Machine-learning estimates for known or invented materials (not first-principles results).

Bi₂₄MoWO₄₀ in I23, no. 197, Bi/W site exchange, charge: 0
functional: ML-r²SCAN+U
energy to exchange two nearby atoms: 1.26 eV

Co2NbGa in P4/mmm, Co and Nb on each other's sites, charge: 0
functional: ML-r2SCAN
energy to exchange two nearby atoms: 1.24 eV

TiCuGa in P312, Cu and Ti on each other's sites, charge: 0
functional: ML-r2SCAN
energy to exchange two nearby atoms: 1.44 eV

In₂SiS in I-42d, no. 122, Si/In site exchange, charge: 0
functional: ML-r²SCAN+rVV10
energy to exchange two nearby atoms: 1.57 eV

Mn₃CoNb₂O₉ in P-3m1, no. 164, Co/Nb site exchange, charge: 0
functional: ML-r²SCAN+U
energy to exchange two nearby atoms: 1.01 eV

SrTe2O7 in P31, Te and Sr on each other's sites, charge: 0
functional: ML-r2SCAN
energy to exchange two nearby atoms: 4.96 eV

sillenite-type Bi₁₂VO₂₀, Bi/V site exchange, charge: 0
functional: ML-r²SCAN+U
energy to exchange two nearby atoms: 1.00 eV

IrSn in Pm-3m, Ir and Sn on each other's sites, charge: 0
functional: ML-r2SCAN
energy to exchange two nearby atoms: 1.86 eV

W7Ru45 in C2/m, Ru and W on each other's sites, charge: 0
functional: ML-r2SCAN
energy to exchange two nearby atoms: -0.30 eV

Ag₂GaBS₄ in I-4, no. 82, Ga/B site exchange, charge: 0
functional: ML-r2SCAN
energy to exchange two nearby atoms: 0.26 eV

MgNi2Al3 in P4/mmm, Mg and Ni on each other's sites, charge: 0
functional: ML-r2SCAN
energy to exchange two nearby atoms: 1.49 eV

ZrTi2O in Cmmm, Ti and Zr on each other's sites, charge: 0
functional: ML-r2SCAN
energy to exchange two nearby atoms: 0.46 eV